compound, space group, method, remark, estimated band gap [eV]
Mn5La2O2, "Pnma, orthorhombic", ML-HSE06, -, 0.00
CsNdSe2, "P63/mmc, hexagonal", ML-HSE06, 4f levels left out, 2.64
RbSeCl3, "P21/m, monoclinic", ML-HSE06, -, 3.19
CeCrP2N6, "C2/c, monoclinic", ML-HSE06, -, 1.88
CaTiMnV5O17, "P-1, triclinic", ML-HSE06, -, 2.58
K2Cr(AsO4)2, P-3, ML-HSE06, -, 2.50
RbSiO4F, C2/m, ML-HSE06, -, 5.42
Y3ScTe4, "Cmmm, orthorhombic", ML-GW (G0W0 from HSE06), -, 0.18
LaAl3GaSe2S3, "R-3m, rhombohedral", ML-HSE06+D3, -, 1.70
Ag2ZnSnSe2S2, C2, ML-DD-r2SCANH with spin-orbit coupling, -, 1.28
Li4MgPoO6, C2, ML-HSE06, -, 3.47
SrCaPdF6, "P312, trigonal", ML-HSE06, -, 4.55
Rb4Li2YTl3Bi2F24, Pmmm, ML-HSE06, -, 4.13
YAgBr4, "Cmmm, orthorhombic", ML-HSEsol, -, 3.44
BaAu2SnSe4, "Pban, orthorhombic", ML-HSE06, -, 1.84
La4C2SO, "I41/amd, tetragonal", ML-HSE06, -, 0.00
MgWReN4H2, "P3m1, trigonal", ML-HSE06, -, 0.33
Ge3Te5, "P-3m1, trigonal", ML-HSE06, -, 0.00
Ba3Ta2O8, "R-3m, rhombohedral", ML-GW (G0W0 from r2SCAN), -, 6.86
PrU2O6, "P-3m1, trigonal", ML-HSE06, 4f levels left out, 1.40
Li2Sr4BiAsS2, "P1, triclinic", ML-HSE06, -, 1.64
SiBO3, "R-3, rhombohedral", ML-HSE06, -, 7.01
Rb2AgSnBr5, Cmc21, ML-HSE06, -, 2.98
CaMgAs8Se11, "I4/m, tetragonal", ML-HSE06+D3, -, 1.39
ordered MgTe0.75Se0.25, "P42/mcm, tetragonal", ML-HSE06, -, 2.67
Ga3Al5As8, P-4, ML-HSE06, -, 2.01
Li6Cd2O2(O2)3, "P3m1, trigonal", ML-GW (G0W0 from HSE06), -, 3.48
Yb6Tl3Co4H20, C2, ML-HSE06, -, 1.12
Sr21Gd2O24, "P2/m, monoclinic", ML-HSE06, -, 4.57
Rb2PbBr6, "Fm-3m, cubic", ML-HSE06, -, 1.05
NiLaTe4, "C2/m, monoclinic", ML-HSE06, -, 0.00
NbSH, "Pnnm, orthorhombic", ML-HSE06+D3, -, 0.34